Estimated by a model fitted to DFT

Q: What does ML-r²SCAN+rVV10 give for C2/m NbAs2(001) on R-3m Sr2NI(10-11) (remark: this method failed a lab check: work of separation)?
A: The work of separation is 0.76 J m-2.

Q: What does ML-r²SCAN+rVV10 give for LiTl(111) [Pm-3m] covered by Sc₂C(0001) [P-3m1]?
A: The work of separation is 1.96 J m-2.

Task: estimate the ML-r²SCAN+rVV10 result for Li₃Sb(100) [Fm-3m] covered by W(110) [Im-3m] (remark: this method failed a lab check: work of separation).
Answer: work of separation 1.93 J m-2

Q: What does ML-r²SCAN+rVV10 give for BaHI(001) [P4/nmm] covered by La₂Sn₂O₇(100) [Fd-3m]?
A: The work of separation is 0.4 J m-2.

Q: What does ML-r²SCAN+rVV10 give for K₃AuO(110) [Pm-3m] covered by AlGaN₂(100) [Pmc2₁] [wurtzite (11-20)]?
A: The work of separation is 0.89 J m-2.

Q: What does ML-r²SCAN+rVV10 give for Sr(0001) [P6₃/mmc] covered by YIr₂(110) [Fd-3m]?
A: The work of separation is 2.66 J m-2.

Q: What does ML-r²SCAN+rVV10 give for Fddd TiGe2(010) on P6/mmm TiB2(0001)?
A: The work of separation is 4.46 J m-2.

Task: estimate the ML-r²SCAN+rVV10 result for SrMg₂Bi₂(10-11) [P-3m1] covered by Pd₂Si(10-10) [P-62m] (remark: this method failed a lab check: work of separation).
Answer: work of separation 1.4 J m-2

Task: estimate the ML-r²SCAN+rVV10 result for ZrO₂(100) [Pca2₁] covered by Ca₂Ta₂O₇(100) [Fd-3m].
Answer: work of separation 1.79 J m-2

Task: estimate the ML-r²SCAN+rVV10 result for Pna21 CdP2(100) on I-42d CuAlS2(110).
Answer: work of separation 0.79 J m-2

Q: What does ML-r²SCAN+rVV10 give for Ra(110) [Im-3m] covered by Hf₃Ge₂(110) [P4/mbm]?
A: The work of separation is 1.66 J m-2.

Q: What does ML-r²SCAN+rVV10 give for LiBr(100) [Fm-3m] covered by Ca₂Sn(001) [Pnma]?
A: The work of separation is 0.5 J m-2.

Q: What does ML-r²SCAN+rVV10 give for CsAgO(100) [I4/m] covered by KO(010) [Cmce]?
A: The work of separation is 0.51 J m-2.

Task: estimate the ML-r²SCAN+rVV10 result for BaAg₅(10-10) [P6/mmm] covered by AuZn(100) [Pm-3m].
Answer: work of separation 2.14 J m-2

Task: estimate the ML-r²SCAN+rVV10 result for Cmcm ZrSi2(021) on R-3m NaInS2(10-14) (remark: this method failed a lab check: work of separation).
Answer: work of separation 0.65 J m-2

Q: What does ML-r²SCAN+rVV10 give for AgMg(110) on a V₂O₅(001) substrate (remark: this method failed a lab check: a work of adhesion's change between two substrates)?
A: The work of separation is 2.02 J m-2.